A machine-learned model estimated all of the following values to approximate the stated functional; they are not calculations or measurements. Some random noise has been added.

For the Mnᵢ-Moᵢ complex in molybdenite (MoS₂) (P6₃/mmc), we find the surrogate DFT-HSE06 binding energy (positive if they attract) (between neutral defects) to be 1.3 eV.
With exchange and correlation described by surrogate DFT-HSE06, the Eb (isolated defects minus complex) for neutral pair from neutral constituents for a pair made of interstitial Nb and interstitial Fe (Nb_i–Fe_i) in B1 MgO is about 4.4 eV.
Within surrogate DFT-r2SCAN, the relaxed work of separation (impurity left on the energetically preferred surface) for indium (101) in contact with vanadium carbide (110) across an interface containing 6.2 atoms/nm² of H (remark: not checked against measurements) comes to about 0.9 J/m^2.
For a system consisting of the rhodium (001)/bixbyite-type indium oxide (110) stack with C at 2/3 monolayer coverage between the layers (remark: this method failed a lab check: a work of adhesion's change between two substrates), the surrogate r²SCAN+rVV10 relaxed film-substrate work of separation is 1.7 J/m^2.
Surrogate DFT-r2SCAN predicts the segregation energy (energy change on moving the dopant from inside the semiconductor to its most stable interface site) for interstitial Cu at an interface site in the osmium/silicon (110) stack (remark: an idealized interface) to be -1.17 eV.
Surrogate DFT-r2SCAN best-site segregation energy for one Mo atom in an interstitial position at the interface that silicon (001) forms with hafnium digermanide (C49) (remark: an idealized interface): about -1.67 eV.
Property: best-site segregation energy (interface minus semiconductor interior); system: the iridium (fcc)/silicon (111) interface with the Li_i defect (remark: an idealized interface); surrogate DFT-r2SCAN value: -1.25 eV.
Question: For a vacancy with one Sn on neighbouring lattice sites in Si after capturing an interstitial Cl atom, what is the trap binding energy (last interstitial only, all species neutral, positive if trapped) in surrogate DFT-HSE06? Answer: 2.8 eV.
Question: For a S interstitial neighboring a Pt-for-Hf substitution in hafnon (HfSiO4), what is the pair binding energy (energy cost of separating the pair) for neutral pair from neutral constituents in surrogate DFT-HSE06? Answer: about 3.5 eV.
For a system consisting of Cr_Si–Ta_i in zinc-blende SiGe (alloy with ordered site occupancy), the surrogate DFT-HSE06 E_bind (positive if bound) for neutral defects is 2.6 eV.
Our surrogate DFT-r2SCAN estimate of the interfacial work of separation (both surfaces relaxed, impurity retained by the one that binds it more strongly) for nickel monoaluminide (110) bonded to magnesium fluoride (110) with 1.3e15 C atoms per square centimetre in between (remark: not checked against measurements) is about 0.61 J/m^2.
With the surrogate DFT-HSE06 functional, the binding energy (positive if they attract) (between neutral defects) for La on Ge's site next to interstitial Zn in diamond-cubic Ge (Fd-3m) works out to 2.5 eV.
The surrogate DFT-r2SCAN functional places the dopant segregation energy for substitutional Sn at the plane of contact between gadolinium monosilicide and SiGe (001) (remark: an idealized interface) at -0.52 eV.
For a pair made of a nitrogen interstitial and a cobalt interstitial (N_i–Co_i) in monoclinic ZrO2, the surrogate DFT-HSE06 pair binding energy (neutral pair from neutral constituents, isolated defects minus complex) is 4.1 eV.
The surrogate DFT-HSE06 value of the binding energy Eb (neutral defects, positive if bound) for a defect pair of Na substituting for Si and W substituting for Ge in zinc-blende Si0.5Ge0.5 (F-43m, an ordered alloy) is 1.4 eV.
